| crystal | method | remark | Schottky barrier height for electrons [eV] |
|---|---|---|---|
| BP(110)/Gd3Si5 interface | ML-r2SCAN with HSE06 band edges | this method failed a lab check; 4f levels left out | 1.41 |